Estimates, from a fitted model

# ML-estimated band gap [eV]
In0.244Cr0.976Bi0.75S3.04: 0.74
GeRb4Se4: 2.4
Sr4La6O13: 5.0
InSb0.99P0.01: 0.17
Ca2.57La1.43Bi3: 0.14
CsZn0.2Cd3.8As3: 0.62
Bi1.99Ca0.01Se3: 0.32
Rb4PbF6: 5.7
GaHS2: 3.9
Yb2HgS4: 2.1
Ru3P(SO)3: 1.6
BaErTeO: 1.5
GeS0.1Se0.9: 1.2
In0.95Ga0.05As: 0.45
Cd2Cu3As3S8 (F-43m, #216): 1.8
Mg0.08Ga1.592Al0.398Zn0.74Fe0.18O4: 3.8
NdSe2: 1.0
Eu2CaGe2S6O: 2.3
In4FeS7: 1.4
CsZn4Ga5Te12: 1.7
CdIn2S3.4Se0.6: 2.2
Eu0.1Ca0.9Cd2P2: 1.5
SeF4: 5.9
SnSe0.08Te1.92: 0.43